## InAs$_{1-x}$P$_x$ (x = 0.6875)/Si interface grown on InP(001)
ML-HSE06 with spin–orbit coupling results
remark: this method failed a lab check
hole barrier from the first layer into the second: -0.23 eV

## In$_x$Ga$_{1-x}$Sb (x = 0.1875)/CdSe interface grown on In$_{0.875}$Al$_{0.125}$As(001)
ML-HSE06 with spin–orbit coupling results
remark: this method failed a lab check
hole barrier from the first layer into the second: 1.54 eV

## In0.125Al0.875N/Al0.875Ga0.125N on AlN(10−10)
ML-HSE06 with spin–orbit coupling results
remark: this method failed a lab check
hole barrier from the first layer into the second: 0.26 eV

## In$_x$Ga$_{1-x}$Sb (x = 0.1875)/In$_{0.0625}$Al$_{0.3125}$Ga$_{0.625}$As$_{0.125}$Sb$_{0.875}$ interface grown on In$_{0.875}$Al$_{0.125}$As(001)
ML-HSE06 with spin–orbit coupling results
remark: this method failed a lab check
hole barrier from the first layer into the second: 0.28 eV

## Hg$_x$Cd$_{1-x}$S (x = 0.4375)/In$_{0.5625}$Al$_{0.4375}$As$_{0.875}$Sb$_{0.125}$ interface grown on GaSb(110)
ML-HSE06 with spin–orbit coupling results
remark: this method failed a lab check
hole barrier from the first layer into the second: -0.85 eV

## In$_x$Ga$_{1-x}$As (x = 0.5625)/Al$_x$Ga$_{1-x}$As (x = 0.125) interface grown on GaAs(001)
ML-HSE06 with spin–orbit coupling results
remark: this method failed a lab check
hole barrier from the first layer into the second: 0.28 eV

## GaP/Al0.5Ga0.5As on GaAs0.375P0.625(001)
ML-HSE06 with spin–orbit coupling results
remark: this method failed a lab check
hole barrier from the first layer into the second: -0.28 eV

## Si/In0.0625Al0.1875Ga0.75As0.75P0.25 on Si(001)
ML-HSE06 with spin–orbit coupling results
remark: this method failed a lab check
hole barrier from the first layer into the second: -0.32 eV